## amorphous In₂O₃-SnO₂-Ga₂O₃ (molar ratio 34.3:60.1:5.6)
ML-r2SCAN+rVV10 results
remark: a learned potential made the glass
E: 118 GPa

## AsOF [P2₁, No. 4]
ML-r2SCAN and r2SCAN+rVV10 results
low-frequency dielectric constant: 5.31

## a-SiO₂/a-HfO₂ heterostructure with a ternary oxide interlayer of 75 cation% Al and 25 cation% Sn
ML-r2SCAN meta-GGA results
remark: a learned potential made the glass; this method failed a lab check; the HfO2 is largely crystalline
Vth shift: 0.088 V

## ScRhMn₃(101) slab [Pnma, No. 62]
ML-r2SCAN meta-GGA results
vacuum work function: 3.53 eV